Machine-learning estimates, not calculations

Calculations on one S atom in place of a host O atom paired with S substituting for O at nearest-neighbour distance in bixbyite In2O3 (Ia-3) with estimated HSE06 yield a binding energy (positive if they attract) (S_O(0) + S_O(0) → S_O–S_O(0)) of 0.21 eV. With surrogate HSE06, we obtain for carbon in place of one hafnium atom next to a Nb_Hf substitution in monoclinic HfO2 (P21/c) a fixed-charge binding energy for C_Hf(-4) + Nb_Hf(-1) → C_Hf–Nb_Hf(-5) of 0.03 eV. With ML-estimated HSE06, we obtain for a complex of an aluminum atom occupying a zinc site and bromine substituting for selenium in zinc-blende ZnSe (F-43m) a binding energy for Al_Zn(+1) + Br_Se(+1) → Al_Zn–Br_Se(+2) of -0.45 eV. Calculations on the first-neighbour pair formed by Li at an interstitial site and substitutional F on the Te site in zinc-blende CdTe with ML-estimated HSE06 yield a binding energy in the neutral charge state of 0.79 eV. With estimated HSE06, we obtain for a nearest-neighbor pair of a lithium interstitial and yttrium replacing a molybdenum atom in molybdenite (MoS2) (P63/mmc) a binding energy of the 0 complex of 0.49 eV. Calculations on a vacancy on the Zn sublattice as a nearest neighbour of one Lu atom in place of a host In atom in crystalline InGaZnO4, with Ga and Zn ordered in rows with ML-estimated HSE06 yield an equilibrium binding energy at the conduction band's bottom of 0.09 eV. Calculations on an extra O atom between lattice sites and the P-on-O substitution on neighbouring sites in HfZrO4 (Pc) (an ordered alloy) with ML-HSE06 yield a pair binding energy (P_O(+3) + O_i(-2) → P_O–O_i(+1)) of 3.01 eV. With surrogate HSE06, we obtain for substitutional Si on the Al site next to the Co interstitial in α-Al2O3 an energy gain upon Si_Al(-1) + Co_i(-1) → Si_Al–Co_i(-2) of 1.89 eV. With estimated HSE06, we obtain for the Ni_i defect and P occupying one C site on neighbouring sites in cubic diamond (C) a binding energy (positive if they attract) (Fermi level at the valence band's top) of -1.39 eV. Calculations on Cr at an interstitial site in the first coordination shell of substitutional Al on the W site in 2H-WSe2 (P63/mmc) with surrogate HSE06 yield a complex binding energy for total charge -1 of 2.43 eV. Calculations on a nearest-neighbor pair of substitutional Nb on the Ga sublattice and a C atom occupying an O site in β-Ga2O3 with ML-HSE06 yield a neutral binding energy of 1.51 eV. Calculations on the Be_Ce substitutional defect as a nearest neighbour of B on the Ce sublattice in fluorite CeO2 with ML-predicted HSE06 yield a neutral binding energy of 1.13 eV. Calculations on the Mn-on-Ga substitution directly beside substitutional Hf on the Ga site in wurtzite GaN with surrogate HSE06 yield a binding energy when E_F lies at the valence band's top of -0.67 eV. Calculations on Mg on Si's site next to a vacancy of Si in α-quartz SiO2 with surrogate HSE06 yield a binding energy (positive if they attract) (Mg_Si(0) + v_Si(0) → Mg_Si–v_Si(0)) of 3.58 eV. Calculations on the nearest-neighbour pair of the H interstitial and Hf at a site normally held by Ti in rutile TiO2 (P42/mnm) with ML-estimated HSE06 yield a binding energy in the neutral charge state of -0.08 eV. Calculations on Pd on Si's site next to interstitial Mn in diamond cubic Si (Fd-3m) with ML-predicted HSE06 yield a binding energy (attraction positive) for Pd_Si(-1) + Mn_i(0) → Pd_Si–Mn_i(-1) of 1.43 eV. Calculations on Al on the C sublattice directly beside the Sb_C substitutional defect in 4H-SiC with surrogate HSE06 yield a Fermi-level-dependent binding energy at mid-gap of 0.41 eV. Calculations on a single Ge atom replacing Ga as a nearest neighbour of the Al-on-Ga substitution in zinc-blende GaAs with ML-HSE06 yield an energy lowering upon pairing, Al_Ga(0) + Ge_Ga(+1) → Al_Ga–Ge_Ga(+1) of -0.02 eV. With estimated HSE06, we obtain for the C_B-Si_B complex in bulk hexagonal BN a neutral complex dissociation energy of 0.94 eV. With estimated HSE06, we obtain for Zn substituting for Si beside an Y atom occupying a Si site in orthorhombic Si2N2O a pair binding energy (Y_Si(-1) + Zn_Si(-1) → Y_Si–Zn_Si(-2)) of -0.12 eV. Calculations on the Fe_Ga-Te_Sb pair in zinc-blende GaSb (F-43m) with surrogate HSE06 yield a binding energy for all-neutral constituents of 1.25 eV. Calculations on a vanadium interstitial complexed with a nickel atom occupying a boron lattice site in cubic AsB (F-43m) with ML-estimated HSE yield a binding energy Eb (Ni_{B}^- + vanadium_{i}^+ → (Ni_{B}–vanadium_{i})^0, > 0 is attractive) of 1.08 eV. With surrogate HSE06, we obtain for interstitial Mn directly beside a single Mn atom replacing Sc in cubic Sc2O3 (Ia-3) a stabilization energy of the pair in Mn_Sc(0) + Mn_i(+1) → Mn_Sc–Mn_i(+1) of 1.56 eV. With ML-estimated HSE06, we obtain for the 1NN complex of one Al atom in place of a host Sn atom with the Lu-on-Sn substitution in rutile SnO2 an association energy for Al_Sn(+1) + Lu_Sn(0) → Al_Sn–Lu_Sn(+1) of 1 eV. With ML-HSE06, we obtain for substitutional Ta on the Zn site as a nearest neighbour of one C atom in place of a host O atom in wurtzite ZnO a binding energy (positive if they attract) (Fermi level at the conduction band's bottom) of 1.77 eV. With surrogate HSE06, we obtain for the nearest-neighbour configuration of P on the O sublattice and the Si_La substitutional defect in hexagonal La2O3 a binding energy (attraction positive) for P_O(-1) + Si_La(+1) → P_O–Si_La(0) of 1.46 eV. Calculations on N on the S sublattice adjacent to an extra Cr atom between lattice sites in zinc-blende ZnS with surrogate HSE06 yield a binding energy (positive if they attract) (N_S(-1) + Cr_i(+1) → N_S–Cr_i(0)) of 1.08 eV. Calculations on C occupying one Si site directly beside substitutional Sn on the Si site in β-Si3N4 with ML-estimated HSE06 yield a binding energy (Fermi level at mid-gap) of 0.45 eV. With surrogate HSE06, we obtain for Ag substituting for Si paired with Al in place of one Si atom in ZrSiO4 (I41/amd) an energy lowering upon pairing, Ag_Si(-2) + Al_Si(-1) → Ag_Si–Al_Si(-3) of -0.35 eV. Calculations on the Lu_Al-Si_Al complex in wurtzite AlN with ML-estimated HSE06 yield a binding energy for E_F pinned at mid-gap of 0.09 eV. With estimated HSE06, we obtain for a complex of gallium replacing a hafnium atom and tantalum at a hafnium site in hafnon, HfSiO4 a defect-pair binding energy for Ga_Hf(-1) + Ta_Hf(-2) → Ga_Hf–Ta_Hf(-3) of -0.22 eV. With surrogate HSE06, we obtain for a complex of arsenic on the germanium site and substitutional tellurium on the germanium sublattice in germanium a Fermi-level-dependent binding energy at mid-gap of -0.46 eV.